# Learned estimates of DFT results for real and hypothetical materials

* SrTiO3/AgTaO3 heterojunction, strained to KNbO3 (001): an ML model of a dielectric-dependent hybrid+SOC (remark: this method failed a lab check) Ec(AgTaO3) - Ec(SrTiO3) 0.15 eV